# Surrogate-model predictions (not simulated directly)

At the ML-r2SCAN meta-GGA level, monoclinic Ga$_{4}$AgTe$_{6}$Au (C2/m, No. 12) shows a G of 13.7 GPa.
At the ML-r2SCAN meta-GGA level, Nb2SiZn5 (P4/mmm) shows a G of 87 GPa.